Surrogate-model predictions

A H interstitial defect (H_i) in CuRhO2 in R-3m, #166 (in the growth that favours it most) was studied in ML-r²SCAN with HSE06 band edges (remark: further charges may be stable), where its formation energy with Fermi level at valence band top (charge -1) equals 3.25 eV.
A Cl substitutional on O (Cl_O) in BaGa4O7 in Pmn2_1, #31 (in the growth that favours it most) was studied in ML-r²SCAN with HSE06 band edges (remark: further charges may be stable), where its formation energy with Fermi level at valence band top (charge -1) equals 6.16 eV.